ML estimates for materials that may not exist (not calculations)

Crystal  Space group  System  Method  Result
Ca3Ni2O5  Immm  -  ML-HSE06  double refraction 0.158
Ga2VNb3Zr4  I4/mmm  -  ML-r2SCAN  450 nm reflectance 53.6 %
Y3MnAlSe7  P63  at 300 K  ML-r2SCAN+rVV10  median vg (heat carriers) 2.17 km s⁻¹
WO3(001)–Sb(0001) interface  -  -  ML-r2SCAN+rVV10  interface spacing 2.04 Å